Surrogate-model predictions

With ML-HSE06, we obtain for the Li-on-Hf substitution directly beside one C atom in place of a host Hf atom in monoclinic HfO2 a defect-pair binding energy for C_Hf(-4) + Li_Hf(-3) → C_Hf–Li_Hf(-7) of -1.56 eV. Calculations on a nearest-neighbor pair of lanthanum at a zirconium site and indium on the zirconium site in monoclinic ZrO2 with ML-estimated HSE06 yield a binding energy (Fermi level at the conduction band's bottom) of -0.03 eV. Calculations on a cobalt interstitial paired with an iron atom at an interstitial site in zinc-blende SiGe (an ordered alloy) with estimated HSE06 yield a binding energy (positive if they attract) (Co_i(+1) + Fe_i(+1) → Co_i–Fe_i(+2)) of -0.06 eV. Calculations on lanthanum substituting for magnesium next to a titanium atom occupying a magnesium site in rock-salt MgO with ML-predicted HSE06 (remark: shallow levels aren't counted) yield a transition level above valence band (+3/+2) of 2.68 eV. With estimated HSE06, we obtain for the Cl interstitial with one La atom in place of a host Si atom as its nearest neighbour in sinoite (Si2N2O) (remark: shallow levels aren't counted) a +1/0 ionization level above the VBM of 0.88 eV. With surrogate HSE06, we obtain for Mo_int carrying total charge +6 in Al2O3 (C2/m) (θ-phase) an energy barrier for diffusion (excluding formation) of 2.41 eV. With ML-HSE06, we obtain for the first-neighbour pair formed by a single Ru atom replacing C and interstitial Ni in diamond a complex binding energy, Ru_C(0) + Ni_i(0) → Ru_C–Ni_i(0) of 2.49 eV. Calculations on the nearest-neighbour configuration of the Ag-on-Hf substitution and C occupying one Zr site in HfZrO4 (Pc) (an ordered alloy) with surrogate HSE06 yield a binding energy (positive if they attract) (Ag_Hf(-3) + C_Zr(-2) → Ag_Hf–C_Zr(-5)) of -0.07 eV. With surrogate HSE06, we obtain for Ga on O's site next to Sr on Ti's site in rutile TiO2 a neutral binding energy of 3.81 eV. Calculations on vacancy-mediated Sb diffusion in TaC (Fm-3m) (rock-salt, on C's site, paired with a vacancy of C) with surrogate r2SCAN yield a migration energy of 5.96 eV. Calculations on a complex of lutetium in place of one tungsten atom and the tungsten vacancy in 2H-WSe2 with ML-HSE06 yield an equilibrium binding energy at the conduction band's bottom of 0.2 eV. With ML-predicted HSE06, we obtain for As on N's site next to Zr on Al's site in wurtzite AlN (P63mc) a complex binding energy, As_N(0) + Zr_Al(+1) → As_N–Zr_Al(+1) of 0.13 eV.